Estimates for ideal, clean interfaces

We ran ML-r2SCAN+rVV10 on P63/mmc Os(0001) on Cmcm NbB(010) and found that its work of separation is 5.4 J/m².
We ran ML-r2SCAN+rVV10 on CoGa₃ (001) (P4₂/mnm)/SrZrO₃ (100) (Pm-3m) (remark: this method failed a lab check: work of separation) and found that its work of separation is 1.5 J/m².
When V₃Si (100) (Pm-3n)/CaWO₄ (101) (I4₁/a) is calculated with ML-r2SCAN+rVV10 (remark: this method failed a lab check: work of separation), the work of separation is 1.3 J/m².
We ran ML-r2SCAN+rVV10 on I4/m Ti5Te4(110) on Fm-3m CoSi2(110) and found that its work of separation is 1.4 J/m².
When P4/mmm CoPt(101) on R-3c LaCuO3(11-20) is calculated with ML-r2SCAN+rVV10, the work of separation is 2.3 J/m².
When I4/mmm Rb2HgO2(001) on Pm-3m KMgH3(100) is calculated with ML-r2SCAN+rVV10, the work of separation is 0.3 J/m².
We ran ML-r2SCAN+rVV10 on Pt (100) (Fm-3m)/CrB₄ (101) (Pnnm) and found that its work of separation is 4.7 J/m².
When ScRh₃ (110) (Pm-3m)/Ti₅Al₂C₃ (0001) (R-3m) is calculated with ML-r2SCAN+rVV10, the work of separation is 5.2 J/m².
We ran ML-r2SCAN+rVV10 on Nb₂Se (001) (C2/m)/Ga₂O₃ (10-11) (R-3c) (remark: this method failed a lab check: work of separation) and found that its work of separation is 1.2 J/m².
When Fm-3m LaS(100) on P63/mmc Al5C3N(0001) is calculated with ML-r2SCAN+rVV10 (remark: this method failed a lab check: work of separation), the work of separation is 0.8 J/m².
When HfIr₃ (100) (Pm-3m)/Pt (100) (Fm-3m) is calculated with ML-r2SCAN+rVV10, the work of separation is 6.8 J/m².
When I4/mmm Ba2ZrO4(110) on P-3m1 SrMg2N2(10-11) is calculated with ML-r2SCAN+rVV10, the work of separation is 1.2 J/m².
We ran ML-r2SCAN+rVV10 on YGe₃ (001) (Cmcm)/Mo₃Ge (111) (Pm-3n) and found that its work of separation is 3.5 J/m².
When Cmcm ZrGe2(010) on Fm-3m Cu(110) is calculated with ML-r2SCAN+rVV10, the work of separation is 2.8 J/m².
When ZrNi₃ (0001) (P6₃/mmc)/CuSe₂ (101) (Pnnm) is calculated with ML-r2SCAN+rVV10, the work of separation is 2.7 J/m².
When Ti₂O (01-11) (P-3m1)/TaRu (101) (P4/mmm) is calculated with ML-r2SCAN+rVV10, the work of separation is 3.6 J/m².
We ran ML-r2SCAN+rVV10 on the CuAu (101)–MoC (10−10) interface (remark: this method has passed no lab check, and failed one on pairs that react) and found that its work of separation is 2.9 J/m².
We ran ML-r2SCAN+rVV10 on YPt₂ (110) (Fd-3m)/TbMg (110) (Pm-3m) and found that its work of separation is 3.1 J/m².
We ran ML-r2SCAN+rVV10 on Tc (10-11) (P6₃/mmc)/Co (100) (Fm-3m) and found that its work of separation is 5.2 J/m².
When CdSnP₂ (110) (I-42d)/HgCdTe₂ (100) (P-4m2) [zincblende (110)] is calculated with ML-r2SCAN+rVV10, the work of separation is 0.5 J/m².
When Pt₃Ge (101) (I4/mcm)/BeO (0001)A (P6₃mc) is calculated with ML-r2SCAN+rVV10 (remark: this method failed a lab check: work of separation), the work of separation is 1.3 J/m².
When CoSi (100) (P2₁3)/MgH₂ (110) (P4₂/mnm) is calculated with ML-r2SCAN+rVV10 (remark: this method failed a lab check: work of separation), the work of separation is 1.5 J/m².
We ran ML-r2SCAN+rVV10 on Na (100) (Im-3m)/PtCoO₂ (01-12) (R-3m) and found that its work of separation is 1.4 J/m².
When As (0001) (R-3m)/TiSi₂ (010) (Cmcm) is calculated with ML-r2SCAN+rVV10, the work of separation is 1.7 J/m².
When WSi₂ (001) (I4/mmm)/HfO₂ (101) (P4₂/nmc) is calculated with ML-r2SCAN+rVV10 (remark: this method failed a lab check: work of separation), the work of separation is 1.8 J/m².
When KBr (100) (Fm-3m)/SnTe (100) (Fm-3m) is calculated with ML-r2SCAN+rVV10, the work of separation is 0.3 J/m².
When Zr₃Te (100) (I-4)/Fe₃O₄ (100) (Fd-3m) is calculated with ML-r2SCAN+rVV10, the work of separation is 2.7 J/m².
We ran ML-r2SCAN+rVV10 on Ti₂O (0001) (P-3m1)/Cu₂HgGeS₄ (110) (I-42m) (remark: this method failed a lab check: work of separation) and found that its work of separation is 3.5 J/m².
We ran ML-r2SCAN+rVV10 on P-62m Pd2Si(0001) on P-3m1 TiTe2(0001) and found that its work of separation is 1.3 J/m².
When Pnma Cr3C2(001) on P63/mmc AuSn(10-10) is calculated with ML-r2SCAN+rVV10, the work of separation is 2.5 J/m².
We ran ML-r2SCAN+rVV10 on Pm-3m Ni3Ge(110) on I23 Bi12GeO20(110) (remark: this method failed a lab check: work of separation) and found that its work of separation is 1.7 J/m².
When P63/mmc Cr2AlC(10-10) on P6/mmm YGa2(10-11) is calculated with ML-r2SCAN+rVV10, the work of separation is 2 J/m².